# Output of a DFT surrogate for real and hypothetical materials

amorphous Sc48Sb39Y10Ti3 oxynitride with 5% N; an ML model of a learned potential; density: 4.47 g/cm³
monoclinic Ag3BrCl4Np2O4 in C2, no. 5; ML-DFT (r2SCAN); static permittivity: 12.7